# Properties predicted by machine learning for possibly hypothetical materials (not first-principles results)

ML-r2SCAN+rVV10 run on BiTlS [C2/m, No. 12] finished: conduction-band effective mass = 0.22 m0
ML-DFT-r2SCAN run on Ca16AgSb12Au3 [C2/m, No. 12] finished: conduction-band effective mass = 0.7 m0
ML-DFT-r2SCAN run on Cs3W2N5 [I4_1, No. 80] finished: conduction-band effective mass = 1.0 m0
ML-r2SCAN+U+rVV10 run on Rb5NiO4 [Pbca, No. 61] finished: conduction-band effective mass = 25 m0
ML-DFT-r2SCAN run on Ca6MgBeIr2O13 [C2/m] finished: conduction-band effective mass = 6 m0
ML-DFT-r2SCAN run on Sr2LaO5 [C2/c, No. 15] finished: conduction-band effective mass = 6 m0
ML-r2SCAN+U run on Ra3TiCrGeO9 [C2/m, No. 12] finished: conduction-band effective mass = 6 m0
ML-r2SCAN+rVV10 run on ZrHTeI [R3m] finished: conduction-band effective mass = 0.7 m0
ML-r2SCAN+rVV10 run on TaH6C2S2At3 [P-1, No. 2] finished: conduction-band effective mass = 4 m0
ML-r2SCAN+rVV10 run on YTiF6 [P-1, No. 2] finished: conduction-band effective mass = 6 m0
ML-DFT-r2SCAN run on Ba4Sb2O9 [P2_1/c, No. 14] finished: conduction-band effective mass = 0.5 m0
ML-r2SCAN+rVV10 run on NaUO3I [P21/m] finished: conduction-band effective mass = 21 m0
ML-r2SCAN+rVV10 run on K3Ba5Na2As5 [Pm, No. 6] finished: conduction-band effective mass = 0.3 m0
ML-DFT-r2SCAN run on Ge2OsSi21O48 [P1, No. 1] finished: conduction-band effective mass = 28 m0
ML-r2SCAN+rVV10 run on HoClF2 [P-3c1] finished: conduction-band effective mass = 1.9 m0
ML-DFT-r2SCAN run on silver orthosilicate [P4_2/n, No. 86] finished: conduction-band effective mass = 0.8 m0
ML-r2SCAN+U run on Cs2AlCd2MoF12 [R-3, No. 148] finished: conduction-band effective mass = 0.6 m0
ML-r2SCAN+rVV10 run on C8H10N8O2 [P2_1/c, No. 14] finished: conduction-band effective mass = 6 m0
ML-r2SCAN+rVV10 run on K2Rb4Na2Se3S [Ibam, No. 72] finished: conduction-band effective mass = 0.3 m0
ML-DFT-r2SCAN run on Zr2O3Se [P4/nmm, No. 129] finished: conduction-band effective mass = 0.7 m0
ML-DFT-r2SCAN run on BaMg2OsH8 [P4_2/mmc, No. 131] finished: conduction-band effective mass = 0.7 m0
ML-r2SCAN+U run on MnCo2GeP2O11 [Imma, No. 74] finished: conduction-band effective mass = 3 m0
ML-r2SCAN+U run on Ba4Mn6Cu4O19 [P2_1, No. 4] finished: conduction-band effective mass = 7 m0
ML-DFT-r2SCAN run on Ba3SrZr4O11Te [P4/nmm, No. 129] finished: conduction-band effective mass = 0.5 m0